Machine-learning estimates for real and hypothetical materials (not first-principles results)

| Crystal | Functional | Remark | Estimated optical gap E_opt from Tauc extrapolation [eV] |
|---|---|---|---|
| melt-quenched amorphous Ga22S68Te10 | ML-r2SCAN with HSE06's shift | a learned potential made the glass; this method failed a lab check | 1.35 |
| amorphous Si89Mg11 oxynitride with 59% N | ML-r2SCAN with HSE06's shift | a learned potential made the glass; this method failed a lab check | 5.00 |
| amorphous Al73Ge14Ni13 oxide | ML-r2SCAN with HSE06's shift | a learned potential made the glass; this method failed a lab check | 4.75 |
| melt-quenched amorphous Hf0.69La0.19Si0.1Al0.02O1.498N0.264 | ML-r2SCAN with HSE06's shift | a learned potential made the glass; this method failed a lab check | 4.26 |